Please note that all values here are machine-learned estimates of the indicated method's results, not actual calculations or measurements. Some random noise has been added.

ML-predicted r2SCAN | substitutional Sn in the interfacial region of VGe2/Si(111) (remark: an idealized interface) | interfacial dopant segregation energy | -0.33 eV
If you need the segregation energy for an extra Zn atom between lattice sites at the interface that Si(001) forms with Hf5Ge3 (Mn5Si3 type) (remark: an idealized interface), ML-predicted r2SCAN gives about -2.5 eV.
With the ML-predicted r2SCAN functional, the segregation energy (minimum dopant energy over interface sites minus its energy within the semiconductor) for a single Zn atom replacing Si at the boundary between Si(001) and a film of Hf (remark: an idealized interface) works out to about -2.5 eV.
Evaluating the best-site segregation energy for Bi on the Si sublattice at the buried interface of RhSi (FeSi type)-covered SiGe(110) (remark: an idealized interface) with ML-predicted r2SCAN gives -1.58 eV.
Here the interface segregation energy (lowest-energy interface site minus semiconductor bulk site) for B at a site normally held by Si located at the SiGe(110)/Pd boundary (remark: an idealized interface) is given by ML-predicted r2SCAN as -0.2 eV.
